Estimates, from a fitted model

Columns: ML-estimated direct gap [eV]; ML-estimated thermal conductivity [W/(cm K)]; ML-estimated Debye temperature θ_D [K]
CrGeSe3: 1.6, 0.028, 230
Ge0.93Sn0.07: 0.61, 0.10, 340
Sb2Pb2W3Cl12O10: 3.5, 0.009, 190
BaCaAg2P2: 1.0, 0.020, 280
KInO2: 4.4, 0.059, 420
Tl2Al2SeO3: 2.7, 0.015, 230
PIrSn: 1.0, 0.13, 350
Sn0.93Sb0.07S2: 2.5, 0.027, 230